| Compound | Symmetry | System | Theory | Remark | Result |
|---|---|---|---|---|---|
| monoclinic barium nickel tantalate (Ba₃NiTa₂O₉) | No. 9 | (010)-oriented surface, from the bulk band edges | ML-DFT-HSE06 | - | ionization potential 6.75 eV |
| amorphous Sr58Si23Al12Ti7 oxynitride with 31% N | - | - | ML-DFT-r2SCAN | a learned potential made the glass | formation energy -2.51 eV/atom |
| tetragonal ordered In₀.₅Ga₀.₅N | No. 115 | vacancy-mediated In self-diffusion, ion charge: 3, path: the easiest | ML-HSE06 on a learned potential's paths | - | migration barrier 1.76 eV |
| orthorhombic mercuric tungstate (HgWO₄) | No. 63 | - | ML-r2SCAN+U | - | shear modulus 15.0 GPa |
| HfSiO₄ with a NiPd metal gate | - | - | ML-DFT-r2SCAN | a learned potential made the glass; this method failed a lab check | effective work function 4.86 eV |
| triclinic O6 Tl3 Y1(010) | No. 2 | - | ML-DFT-r2SCAN | - | ionization potential 6.45 eV |
| GdAlO₃(100)/Cr₂O₃(0001) | - | - | ML-r2SCAN+rVV10 | this method failed a lab check | work of separation 2.26 J/m² |
| hexagonal Ca1 Ga12 O19 | No. 186 | - | ML-DFT-r2SCAN | - | mean electron effective mass 0.28 electron masses |
| Zn(0001)–PbO(001) (litharge type) interface | - | - | ML-r2SCAN+rVV10 with HSE06 band edges | - | electron barrier 0.92 eV |
| YCrF6 | C2/m | - | ML-r2SCAN+U | - | bulk modulus 44.3 GPa |
| Al₀.₁₈₇₅Ga₀.₈₁₂₅As₀.₁₈₇₅P₀.₈₁₂₅/In₀.₆₈₇₅Al₀.₃₁₂₅As interface on a (001) GaAs substrate | - | - | ML-HSE06+SOC | this method failed a lab check | electron barrier from the first layer into the second -0.24 eV |
| EuRh3Ge7 | R-3c | - | ML-DFT-r2SCAN | - | plasma frequency 1.86 eV |
| NiGaS2 | I212121 | - | ML-r2SCAN+rVV10 | - | mean lattice thermal conductivity with one isotope of each element at 300 K by the Boltzmann equation in r2SCAN 4.2 W/(m K) |
| tetragonal Be1 Cd1 P4 Si2 | No. 82 | Al_Be | ML-r2SCAN with HSE06 band edges | further charges may be stable | transition level above valence band (+1/0) 2.02 eV |
| orthorhombic Ta12 Te1 V3 | No. 71 | - | ML-DFT-r2SCAN | - | formation energy 0.01 eV per atom |
| orthorhombic Ag1 La1 | No. 63 | pair of Ag_La and La_Ag antisite defects, charge: 0 | ML-DFT-r2SCAN | - | energy to exchange two nearby atoms 2.00 eV |
| amorphous Si23Ge34Te43 | - | - | ML-r2SCAN with HSE06's shift | a learned potential made the glass; this method failed a lab check | estimated Tauc gap 0.63 eV |
| tetragonal Al1 In1 O5 Sr2(213) | No. 139 | - | ML-DFT-r2SCAN | - | ionization potential 4.48 eV |
| amorphous Ge36Se58Si6 | - | - | ML-DFT-r2SCAN | a learned potential made the glass | static dielectric constant 12.0 |
| orthorhombic ordered Hg₀.₂₅Zn₀.₇₅S | No. 31 | Sm_Zn | an ML model of the study of a defect (r2SCAN, against HSE06's band edges) | further charges may be stable | defect's formation energy in mid-gap, under the growth that favours it 1.18 eV |
| trigonal C1 Gd2 N1 Nb4 | No. 164 | - | ML-DFT-r2SCAN | - | plasma frequency 3.08 eV |
| KNaCr2P4S14 | Pm | (13-1) surface | ML-r2SCAN+rVV10 | - | ionization potential 5.63 eV |
| amorphous Ta79Co21 oxide | - | - | ML-r2SCAN with HSE06's shift | a learned potential made the glass; this method failed a lab check | estimated Tauc gap 4.51 eV |
| tetragonal Al1 Ga1 Mn1 Se4 | No. 121 | T/K = 300 | ML-DFT-r2SCAN | - | isotopically pure lattice thermal conductivity 7.9 W/(m K) |
| amorphous Si65Co35 oxide | - | - | ML-r2SCAN+rVV10 | a learned potential made the glass | formation energy -2.64 eV/atom |
| rhombohedral Se3 Zr2 | No. 148 | - | ML-r2SCAN+rVV10 | - | plasma frequency 3.00 eV |
| triclinic Hf15 O31 Sr1 | No. 1 | Mn_Hf | ML-r2SCAN with HSE06 band edges | further charges may be stable | transition level above valence band (+1/0) 0.82 eV |
| Al₂O₃ with a Nb₃Hf metal gate | - | - | ML-DFT-r2SCAN | a learned potential made the glass | unrelaxed work of separation 3.20 J/m² |
| Os(0001)–ZrSiO₄(100) (zircon type) interface | - | - | ML-r2SCAN+rVV10 with HSE06 band edges | - | electron barrier 2.38 eV |
| glassy Ge–Sb–Se (60 at.% Ge, 15 at.% Sb and 25 at.% Se) | - | - | ML-r2SCAN with HSE06's shift | a learned potential made the glass; this method failed a lab check | estimated Tauc gap 0.38 eV |
| Ce(001)–HfO₂(101) (tetragonal zirconia structure) interface | - | - | ML-r2SCAN+rVV10 with HSE06 band edges | - | electron barrier 1.52 eV |
| glassy titanium niobium lanthanum oxide (Nb/(Ti+Nb+La) = 0.28, La/(Ti+Nb+La) = 0.27) | - | - | ML-r2SCAN+rVV10 | a learned potential made the glass | density 4.91 g/cm³ |